These calculated values have been blurred a little, so none is exact.

For the work of separation for a film of Cu₃Au(110) (Pm3̄m) on RbHoSe₂(101̄4) (R3̄m) (remark: this method failed a lab check: work of separation), the approximate r2SCAN+rVV10 value is about 0.77 J m-2.
The approximate r2SCAN+rVV10 functional places the work of separation for Au(001) on a LaGaO₃(120) substrate (remark: this method failed a lab check: a work of adhesion's change between two substrates) at 0.92 J m-2.
Approximate r2SCAN+rVV10 work of separation for a film of Ag₃PO₄(100) (P4̄3n) on Pb₂ZrTiO₆(110) (I4mm) [perovskite (100)]: 1.65 J m-2.
The value we adopt for the approximate r2SCAN+rVV10 work of separation of a film of Pt₂B(0001) (P6₃/mmc) on PbSe(111) (Fm3̄m) (remark: this method failed a lab check: work of separation) is about 0.99 J m-2.
The entry for a film of Zr₃Al₃C₅(0001) (P6₃/mmc) on HfC(100) (Fm3̄m) records the approximate r2SCAN+rVV10 work of separation as 2.31 J m-2.
Estimated work of separation for a film of RbAlF₄(001) (P4/mbm) on MgTe(101̄0) (P6₃mc) (approximate r2SCAN+rVV10): about 0.36 J m-2.
Note that the approximate r2SCAN+rVV10 work of separation for a film of Nb₅Ge₃(101) (I4/mcm) on Cr₂AlC(0001) (P6₃/mmc) is about 5.1 J m-2.
For Fd-3m CoAl2O4(111) on R-3m RbTmO2(0001), the approximate r2SCAN+rVV10 work of separation is 0.33 J m-2.
For reference, the approximate r2SCAN+rVV10 work of separation for a film of NiGe(101) (Pnma) on BaAu₂P₄(001) (Fddd) (remark: this method failed a lab check: work of separation) is about 2.52 J m-2.
For a film of TaB₂(101̄1) (P6/mmm) on Cu₃Al(021) (Pmmn), the work of separation expected from approximate r2SCAN+rVV10 is about 2.94 J m-2.
Using approximate r2SCAN+rVV10, we find that the work of separation for a film of IrSi(011) (Pnma) on InSe(0001) (R3m) (remark: this method failed a lab check: work of separation) is 0.42 J m-2.
Question: For a film of GdScO₃(110) (Pnma) on BiGaO₃(010) (Pcca), what is the work of separation in approximate r2SCAN+rVV10? Answer: 0.71 J m-2.
Modelling a film of LuMg(100) (Pm3̄m) on HfZrO₄(001) (P2₁) [ferroelectric hafnia (100)] (remark: this method failed a lab check: work of separation) with approximate r2SCAN+rVV10, one finds that the work of separation is 3.16 J m-2.
Based on approximate r2SCAN+rVV10, the work of separation for a film of Mo₂N(100) (I4₁/amd) on ZnS(110) (F4̄3m) (remark: this method failed a lab check: work of separation) is estimated at 0.63 J m-2.
In approximate r2SCAN+rVV10, the work of separation associated with a film of Ta₂O₅(100) (C2/c) on Ca₂Si(001) (Pnma) is 1.75 J m-2.
With exchange and correlation described by approximate r2SCAN+rVV10, the work of separation for a film of Ba₂In₂O₅(100) (Ima2) on Ba₃MgNb₂O₉(101̄2) (P3̄m1) is about 2.14 J m-2.
With the approximate r2SCAN+rVV10 functional, the work of separation for Bi(0001) on an anatase-type TiO₂(101) substrate (remark: this method failed a lab check: a work of adhesion's change between two substrates) works out to about 0.33 J m-2.
